Estimated by a model fitted to DFT

compound	symmetry	case	method	remark	result
4H-SiC	-	complex of a Pd_Si substitution and a vacant silicon site	ML-estimated HSE06	shallow levels aren't counted	thermodynamic charge transition level (-3/-4) from the valence band 3.1 eV
polar orthorhombic HfO2	Pca21	nearest-neighbour pair of K at an interstitial site and substitutional Sr on the Hf site	ML-HSE06	-	binding energy associated with Sr_Hf(0) + K_i(+1) → Sr_Hf–K_i(+1) 0.43 eV
monoclinic ZrO2	-	nearest-neighbor pair of an extra, interstitial Ni atom and W replacing a Zr atom	surrogate HSE06	-	binding energy (positive if they attract) (Fermi level at mid-gap) -0.06 eV
wurtzite AlN	P63mc	Mo-on-Al substitution with a single Te atom replacing N as its nearest neighbour	estimated HSE06	-	binding energy (positive if they attract) (Mo_Al(0) + Te_N(+1) → Mo_Al–Te_N(+1)) 0.93 eV